Machine-learning estimates for known or invented materials:

Q: What does ML-r²SCAN+U shifted to the HSE06 gap give for CaCrP2O7 (No. 9)?
A: The refractive index for 589 nm light polarised parallel to the c-axis is 1.65.

Task: estimate the ML-r²SCAN shifted to the HSE06 gap result for Ba3Sc2O5F2 (I4/mmm).
Answer: refractive index for 589 nm light polarised parallel to the c-axis 1.89